Estimated by a model fitted to DFT

Task: estimate the surrogate r2SCAN+rVV10 result for YSb (100) on top of TiN (100).
Answer: work of separation per unit area 1 J/m2

Task: estimate the surrogate r2SCAN+rVV10 result for NbSi2 (0001) on top of CeO2 (111) (remark: this method failed a lab check: work of separation).
Answer: work of separation per unit area 1.9 J/m2

Q: What does surrogate r2SCAN+rVV10 give for Cmcm YSi(001) on P6/mmm YSi2(10-11)?
A: The work of separation per unit area is 2.3 J/m2.

Q: What does surrogate r2SCAN+rVV10 give for Zr2Si (101) on top of SrO (100) (remark: this method failed a lab check: work of separation)?
A: The work of separation per unit area is 1.2 J/m2.

Q: What does surrogate r2SCAN+rVV10 give for P63/mcm Hf5Al3N(10-10) on Fm-3m Rb2S(110) (remark: this method failed a lab check: work of separation)?
A: The work of separation per unit area is 0.9 J/m2.

Q: What does surrogate r2SCAN+rVV10 give for PtCoO2 (0001) on top of CdF2 (111) (remark: this method failed a lab check: work of separation)?
A: The work of separation per unit area is 1.9 J/m2.

Task: estimate the surrogate r2SCAN+rVV10 result for Fm-3m HfN(100) on P-4m2 AlInP2(112) [zincblende (110)] (remark: this method failed a lab check: work of separation).
Answer: work of separation per unit area 1.6 J/m2

Q: What does surrogate r2SCAN+rVV10 give for TiIr3 (110) on top of V2MoO8 (010) (remark: this method failed a lab check: work of separation)?
A: The work of separation per unit area is 2.8 J/m2.

Task: estimate the surrogate r2SCAN+rVV10 result for In (101) on top of SnNb2O6 (100) (remark: this method failed a lab check: work of separation).
Answer: work of separation per unit area 0.5 J/m2

Q: What does surrogate r2SCAN+rVV10 give for K (110) on top of CrSi2 (10-10) (remark: this method failed a lab check: work of separation)?
A: The work of separation per unit area is 1 J/m2.

Q: What does surrogate r2SCAN+rVV10 give for YH2 (111) on top of AlB2-type YSi2 (10-11)?
A: The work of separation per unit area is 1.4 J/m2.

Task: estimate the surrogate r2SCAN+rVV10 result for Pd4S (001) on top of Ca (110).
Answer: work of separation per unit area 3.4 J/m2

Q: What does surrogate r2SCAN+rVV10 give for ZnCl2 (010) on top of ε-GaSe (0001)?
A: The work of separation per unit area is 0.2 J/m2.

Q: What does surrogate r2SCAN+rVV10 give for I-42m Cu2WS4(001) on C2/m As2Te3(001)?
A: The work of separation per unit area is 0.3 J/m2.

Q: What does surrogate r2SCAN+rVV10 give for Cr2AlC (10-10) on top of PaIr3 (110)?
A: The work of separation per unit area is 3.5 J/m2.

Task: estimate the surrogate r2SCAN+rVV10 result for PdGe (011) on top of NaBr (110) (remark: this method failed a lab check: work of separation).
Answer: work of separation per unit area 0.4 J/m2